compound & space group & functional & zero-frequency electronic refractive index \\
\hline
NbThSr₃Sb₂N₃ & #2 & ML-r²SCAN shifted to the HSE06 gap with spin–orbit coupling & 3.17 \\